Machine-learning estimates for known or invented materials (not calculations)

Q: What does ML-r²SCAN with HSE06 band edges give for F on O's site in LaCuO2 [R-3m] (remark: further charges may be stable)?
A: The E(0/−) - E_VBM is 2.8 eV.

Task: estimate the ML-r²SCAN+rVV10 with HSE06 band edges result for interstitial Se in MgTi2Se4 [R-3m] (remark: further charges may be stable).
Answer: E(0/−) - E_VBM 1.0 eV

Task: estimate the ML-r²SCAN with HSE06 band edges result for a C vacancy defect in monoclinic C20H15BrO3S [P2_1, monoclinic] (remark: further charges may be stable).
Answer: E(0/−) - E_VBM 3.4 eV

Q: What does ML-DD-RSH-CAM give for a Ba vacancy defect in tetragonal BaCu3NbO5 (barium copper niobium oxide) [I-42d, tetragonal] (remark: further charges may be stable)?
A: The E(0/−) - E_VBM is 0.9 eV.

Task: estimate the ML-HSE result for a K atom occupying a Ba lattice site in triclinic Ba3Nb2O18P4 [P-1, triclinic] (remark: further charges may be stable).
Answer: E(0/−) - E_VBM 0.8 eV

Task: estimate the ML-r²SCAN+rVV10 with HSE06 band edges result for a Si-on-Sr antisite in monoclinic Sr2SiS4 [P2_1/m, monoclinic] (remark: further charges may be stable).
Answer: E(0/−) - E_VBM 3.1 eV

Task: estimate the ML-r²SCAN+rVV10 with HSE06 band edges result for Pt vacancy in Zr3Pt4Sb4 [I-42m] (remark: further charges may be stable).
Answer: E(0/−) - E_VBM 0.9 eV

Task: estimate the ML-r²SCAN with HSE06 band edges result for a Mg atom occupying an In lattice site in tetragonal In2CuPS2 [I-4m2, tetragonal] (remark: further charges may be stable).
Answer: E(0/−) - E_VBM 0.0 eV

Q: What does ML-DD-RSH-CAM give for a C atom occupying an As lattice site in monoclinic CaZnAsO4F [C2/c, monoclinic] (remark: further charges may be stable)?
A: The E(0/−) - E_VBM is 3.4 eV.

Q: What does ML-DD-RSH-CAM give for a Ge atom occupying a P lattice site in monoclinic ZnCuP2O7 [C2, monoclinic] (remark: further charges may be stable)?
A: The E(0/−) - E_VBM is 2.8 eV.

Task: estimate the ML-DD-RSH-CAM result for a Mg atom occupying a Zn lattice site in triclinic K2Zn(H2P2O7)2·2H2O [P-1, triclinic] (remark: further charges may be stable).
Answer: E(0/−) - E_VBM 8.6 eV

Task: estimate the ML-HSE result for a Pb atom occupying a P lattice site in orthorhombic silicon diphosphide [Pbam, orthorhombic] (remark: further charges may be stable).
Answer: E(0/−) - E_VBM 0.9 eV

Task: estimate the ML-DD-RSH-CAM result for a Cr atom occupying a Mg lattice site in hexagonal perovskite MgBa3Sb2O9 (remark: further charges may be stable).
Answer: E(0/−) - E_VBM 5.8 eV

Q: What does ML-r²SCAN with HSE06 band edges give for a N atom occupying an O lattice site in rhombohedral YBiO3 (yttrium bismuth oxide) [R3c, rhombohedral] (remark: further charges may be stable)?
A: The E(0/−) - E_VBM is 1.5 eV.

Q: What does ML-r²SCAN with HSE06 band edges give for O vacancy in Cs3V5O14 [P31m] (remark: further charges may be stable)?
A: The E(0/−) - E_VBM is 3.3 eV.

Q: What does ML-r²SCAN+rVV10 with HSE06 band edges give for a Co atom occupying a Se lattice site in monoclinic Cd6ZnMg2SeS8 [C2, monoclinic] (remark: further charges may be stable)?
A: The E(0/−) - E_VBM is 2.4 eV.

Q: What does ML-r²SCAN+rVV10 with HSE06 band edges give for N on Se's site in AgBTeSe [I212121] (remark: further charges may be stable)?
A: The E(0/−) - E_VBM is 0.1 eV.

Q: What does ML-r²SCAN with HSE06 band edges give for a Mg atom occupying an Al lattice site in rhombohedral ordered Ga0.25Al1.75O3 [R-3, rhombohedral] (remark: further charges may be stable)?
A: The E(0/−) - E_VBM is 1.5 eV.

Q: What does ML-r²SCAN with HSE06 band edges give for a Ni atom occupying a Sc lattice site in cubic scandium(III) fluoride [Pm-3m, cubic] (remark: further charges may be stable)?
A: The E(0/−) - E_VBM is 3.4 eV.

Q: What does ML-r²SCAN with HSE06 band edges give for a P vacancy defect in orthorhombic CrSn3P6O24 [Pmna, orthorhombic] (remark: further charges may be stable)?
A: The E(0/−) - E_VBM is 2.0 eV.

Task: estimate the ML-DD-RSH-CAM result for a N atom occupying an O lattice site in cubic Hf3B4O12 [I-43d, cubic] (remark: further charges may be stable).
Answer: E(0/−) - E_VBM 4.8 eV

Q: What does ML-HSE give for C on N's site in GaAl2N3 [Cm] (remark: further charges may be stable)?
A: The E(0/−) - E_VBM is 1.4 eV.

Q: What does ML-DD-RSH-CAM give for a Si atom occupying a P lattice site in monoclinic yttrium pentaphosphide [P2_1/m, monoclinic] (remark: further charges may be stable)?
A: The E(0/−) - E_VBM is 0.2 eV.

Task: estimate the ML-r²SCAN+rVV10 with HSE06 band edges result for a N atom occupying a Se lattice site in rhombohedral ordered ZnTe0.25Se0.75 [R3m, rhombohedral] (remark: further charges may be stable).
Answer: E(0/−) - E_VBM 0.1 eV

Task: estimate the ML-r²SCAN with HSE06 band edges result for Ge on P's site in CaIr2P2 [P3221] (remark: further charges may be stable).
Answer: E(0/−) - E_VBM 0.0 eV

Q: What does ML-r²SCAN with HSE06 band edges give for Al on Ti's site in La2Ti2O7 [P-1] (remark: further charges may be stable)?
A: The E(0/−) - E_VBM is 1.2 eV.

Task: estimate the ML-HSE result for a N atom occupying a Bi lattice site in tetragonal Bi2DyO4Br [P4/mmm, tetragonal] (remark: further charges may be stable; 4f levels left out).
Answer: E(0/−) - E_VBM 1.9 eV

Q: What does ML-r²SCAN with HSE06 band edges give for a Si atom occupying an O lattice site in orthorhombic hafnium(IV) oxide [Pbca, orthorhombic] (remark: further charges may be stable)?
A: The E(0/−) - E_VBM is 3.9 eV.

Task: estimate the ML-HSE result for a Pr atom occupying a Ca lattice site in orthorhombic Sr-Ca-Sn compound SrCaSn [Pnma, orthorhombic] (remark: further charges may be stable; 4f levels left out).
Answer: E(0/−) - E_VBM 0.8 eV

Task: estimate the ML-r²SCAN with HSE06 band edges result for a N atom occupying a P lattice site in hexagonal SrAgP (strontium silver phosphide) [P6_3/mmc, hexagonal] (remark: further charges may be stable).
Answer: E(0/−) - E_VBM 0.6 eV

Task: estimate the ML-HSE result for a Mg-on-Te antisite in orthorhombic MgBa2TeO6 [Cmcm, orthorhombic] (remark: further charges may be stable).
Answer: E(0/−) - E_VBM 1.0 eV

Task: estimate the ML-HSE result for a C atom occupying an O lattice site in monoclinic TiScSbO6 [P2_1, monoclinic] (remark: further charges may be stable).
Answer: E(0/−) - E_VBM 3.1 eV